Estimates from a network trained on simulations (not first-principles results)

ML-HSE06 run on Li3NaSiO4 in I4_1/a, no. 88, Fe_Li defect (remark: further charges may be stable) finished: ε(0/1-) − Ev = 6.32 eV